β-(Al₀.₂₅Ga₀.₇₅)₂O₃/β-(Al₀.₇₅In₀.₂₅)₂O₃, coherently strained to (010)-oriented β-AlGaO₃ by an ML model of a dielectric-dependent hybrid with spin–orbit coupling (remark: this method failed a lab check) -> conduction band offset ΔEc (positive if lower in β-Al₀.₅Ga₁.₅O₃) 0.24 eV
amorphous 29.9In₂O₃–49.4GeO₂–20.8SiO₂ (mol%) by ML-r2SCAN+rVV10 (remark: a learned potential made the glass) -> density (d) 5.17 g/cc
Co2 F7 La1 (Pnma) by ML-r2SCAN+U -> hole effective mass mh* 31.5 m_e
C₁₀H₈O₂ (P1̄) by ML-r2SCAN, averaged at 300 K, over all directions -> ⟨mh*⟩ 5.3 m_e
Ni2ZnP2 (C2/m), (001) surface by ML-DFT (r2SCAN) -> surface energy per unit area 0.82 J/m²
W5Si3 on Si(111), with segregated As by ML-DFT (r2SCAN) -> interfacial energy per unit area (γ_int) 1.28 J/m²
YScO₃(001)/BeSe(110) stack by ML-r2SCAN+rVV10 (remark: this method failed a lab check) -> separation work 1.98 J/m²
a-In₆S₆₄Se₃₀ by ML-r2SCAN+rVV10 (remark: a learned potential made the glass) -> elastic modulus (E) 11.9 GPa
KHgF₃(110)/MgTiO₃(101̄4) stack by ML-r2SCAN+rVV10 (remark: this method failed a lab check) -> separation work 1.32 J/m²
InAlP (In content 62.5%)/In₀.₄₃₇₅Al₀.₄₃₇₅Ga₀.₁₂₅P, coherently strained to (001)-oriented GaAs by ML-HSE06 with spin–orbit coupling (remark: this method failed a lab check) -> conduction band offset ΔEc (positive if lower in In₀.₆₂₅Al₀.₃₇₅P) -0.13 eV
Ge2 Nb6 O11 (R3̄m) by ML-DFT (r2SCAN) -> K0 142 GPa
bcc molybdenum, dilute Nb solute by ML-DFT (r2SCAN) -> solution energy relative to the elemental solute -0.48 eV
As16 Ba7 La8 S48 Sr1 (P1̄), point defect Ba_La, at the chemical potential limit most favorable to the defect by ML-r2SCAN+rVV10 with HSE06 band edges (remark: further charges may be stable) -> defect formation energy at mid-gap 0.24 eV
Fe3 I1 Li4 O12 Si3 (P4̄3n) by ML-DFT (r2SCAN) (remark: without LO-TO splitting) -> highest phonon wavenumber at q = 0 (without LO–TO splitting) 1013 1/cm
In0.1875Ga0.8125As0.5P0.5/In0.375Al0.625P on GaAs(001) by ML-HSE06 with spin–orbit coupling (remark: this method failed a lab check) -> conduction band offset ΔEc (positive if lower in In₀.₁₈₇₅Ga₀.₈₁₂₅As₀.₅P₀.₅) -0.05 eV
Au1 Hg1 Sc1 Zn1 (F4̄3m) by ML-DFT (r2SCAN) -> K0 104 GPa